Machine-learning estimates for possibly hypothetical materials (not first-principles results).

ML-r2SCAN gives Ba6MnZnCu5Ir3 (P-3m1) an imaginary part of the interband dielectric function at 1 eV of 21.2.

ML-r2SCAN gives rhombohedral Zr2CuC (No. 166) an imaginary part of the interband dielectric function at 1 eV of 33.7.

ML-r2SCAN predicts that cubic Ca8La7CrO32 (No. 216) has an imaginary part of the interband dielectric function at 1 eV of 0.71.

ML-r2SCAN+U gives rhombohedral EuPdF6 (No. 148) an imaginary part of the interband dielectric function at 1 eV of 0.76.

ML-r2SCAN predicts that tetragonal SrAu6V (No. 123) has an imaginary part of the interband dielectric function at 1 eV of 40.7.

ML-r2SCAN gives Ta3Mo4Fe (P4/mmm) an imaginary part of the interband dielectric function at 1 eV of 50.6.

ML-r2SCAN predicts that YMgCr10 (Pmmm) has an imaginary part of the interband dielectric function at 1 eV of 27.4.

ML-r2SCAN predicts that Mg3Pt4Ga4 (Immm) has an imaginary part of the interband dielectric function at 1 eV of 48.0.

ML-r2SCAN gives cubic Rh4AuIn (No. 216) an imaginary part of the interband dielectric function at 1 eV of 59.

ML-r2SCAN gives hexagonal Tm2In (No. 194) an imaginary part of the interband dielectric function at 1 eV of 24.1.

ML-r2SCAN predicts that tetragonal Zn3InCu3AsIr8 (No. 123) has an imaginary part of the interband dielectric function at 1 eV of 25.1.

ML-r2SCAN predicts that rhombohedral Mo3Te3S (No. 148) has an imaginary part of the interband dielectric function at 1 eV of 11.0.

ML-r2SCAN predicts that tetragonal CaAu6Os (No. 123) has an imaginary part of the interband dielectric function at 1 eV of 41.6.

ML-r2SCAN predicts that cubic YMgAuZn (No. 216) has an imaginary part of the interband dielectric function at 1 eV of 33.3.

ML-r2SCAN predicts that orthorhombic Ca3IrAl (No. 69) has an imaginary part of the interband dielectric function at 1 eV of 25.2.

ML-r2SCAN gives monoclinic Sc2RhGeSi (No. 12) an imaginary part of the interband dielectric function at 1 eV of 25.6.